Estimates for ideal, clean interfaces

Li (111)/SrPd₂ (111)
functional: ML-estimated r2SCAN+rVV10
work of separation per unit area: 1.76 J/m²